Properties predicted by machine learning for materials that may not exist

Compound; Symmetry; Functional; DOS effective mass md* of the conduction band [m_e]
Mg2Al2Se5; P-3m1; ML-r²SCAN+rVV10; 0.261
Mn5Cr4O12; P-1; ML-r²SCAN+U; 5.2
CaBi2VO6; R3, No. 146; ML-r2SCAN; 5.1
ZnGa6Fe13O29; P-3c1, No. 165; ML-r²SCAN+U; 4.5